Machine-learning estimates for possibly hypothetical materials

Compound  Space group  Method  ρ(300 K) [μΩ·cm]
GaHf₂N₂  R-3m, rhombohedral  ML-r²SCAN  49
GaNiRu₂  Fm-3m, cubic  ML-GGA-PBEsol  20
Ti2MoTe4  P21/m  ML-r²SCAN  200
Mn₃RuSb₄Ti  Cm, monoclinic  ML-GGA-PBEsol  101
C₈OsW₇  P-6m2, hexagonal  ML-GGA-PBEsol  12
CdRu₃W₃  Pm, monoclinic  ML-GGA-PBEsol  37
Co₄Fe₂Si₃  Pnma, orthorhombic  ML-r²SCAN  45
GaIr₂O₆  P-42₁m, tetragonal  ML-GGA-PBEsol  52